ML-DFT (r2SCAN) predicts that La2Y2SiGeO [I4/mmm] has an estimated energy band gap of 0.0 eV.
an ML model of the study of a defect (r2SCAN, against HSE06's band edges) gives interstitial H in CdP2 [P43212] (remark: further charges may be stable) a defect formation enthalpy at mid-gap E_F under the growth conditions most favourable to the defect of 1.6 eV.
ML-r2SCAN+rVV10 gives Fm-3m Xe (110) deposited on Pm-3m CsCl (110) (remark: this method failed a lab check) an ideal work of separation (W_sep) of 0.1 J m-2.
ML-r2SCAN+U predicts that the tin molybdenum oxide SnMoO3 [#5] has a bulk elastic modulus of 63 GPa.
ML-r2SCAN+rVV10 gives amorphous K6As20Se74 (at.%) (remark: a learned potential made the glass) an energy of formation ΔE_f of 0.0 eV/atom.
ML-HSE06+D3 predicts that NbVTe8S10 [Pmc21] has a ΔE_f of -0.3 eV/atom.
ML-r2SCAN+rVV10 with HSE06 band edges gives Pm-3m YZn(110) on P-6m2 InSe(0001) (remark: this method failed a lab check) an E_c − E_F at the interface of 0.7 eV.
ML-r2SCAN+rVV10 gives Co (0001) deposited on rock salt-type ZrN (110) (remark: this method failed a lab check) a separation work of 3.4 J m-2.
ML-DFT (r2SCAN) predicts that the (11-20) surface of NaF3 [R-3m] has a specific surface energy of 0.2 J m-2.
ML-DFT (r2SCAN) gives amorphous SiO2/HfO2 with a mixed-oxide dipole layer (50% Rb, 50% Ta) (remark: a learned potential made the glass; this method failed a lab check; the HfO2 is largely crystalline) a ΔV_T of -1.18 V.
ML-DD-RSH-CAM gives As on S's site in BaRh2Ge4S6 [Pbca] (remark: further charges may be stable) a charge-state transition level (0/-) referenced to the VBM of 0.4 eV.
ML-hybrid DFT (HSE06) gives the barium nickel tin germanide BaNiSnGe2 [#107] an estimated energy band gap of 0.0 eV.
ML-DFT (r2SCAN) predicts that Sr8SnPtSe4O6 [#166] has an ε_∞ (r2SCAN) of 5.6.
ML-RPBE predicts that the (10-13) face of technetium germanide Tc3Ge [#194] has an adsorption energy of atomic hydrogen at the GGA-RPBE level of -0.6 eV.
ML-DFT (r2SCAN) predicts that the calcium manganese copper antimonide Ca2MnCuSb2 [#187] has a bulk elastic modulus of 52 GPa.
ML-hybrid DFT (HSE06) gives La2NiBiO4 [P-62m] an estimated energy band gap of 0.0 eV.
ML-hybrid DFT (HSE06) predicts that Ba2Ra2Ga3B3SeO16 [#1] has an estimated energy band gap of 4.4 eV.
ML-DFT (r2SCAN) gives dilute-limit Au incorporation in fcc nickel a solution energy E_sol (elemental solute reference) of 0.9 eV.
ML-r2SCAN+D3 predicts that amorphous Si3As5Sb14S78 (at.%) (remark: a learned potential made the glass) has a per-atom formation energy of -0.1 eV/atom.
ML-DFT (r2SCAN) predicts that platinum containing dissolved magnesium at 750 kelvin has a grain-boundary segregation free energy ΔG_seg of 0.0 eV.
ML-r2SCAN+rVV10 predicts that amorphous Sn89Zn11 oxide (remark: a learned potential made the glass) has an energy of formation ΔE_f of -1.7 eV/atom.
ML-r2SCAN+rVV10 with HSE06 band edges predicts that In (101) deposited on β-YF3-type YF3 (010) has an E_c − E_F at the interface of 3.4 eV.
ML-DFT (r2SCAN) predicts that dilute-limit Ag incorporation in titanium [#194] has a solution energy E_sol (elemental solute reference) of 0.4 eV.
ML-r2SCAN+D3 gives amorphous Al11As24Te41Se24 (at.%) (remark: a learned potential made the glass) an estimated E_g (without band tails) of 1.2 eV.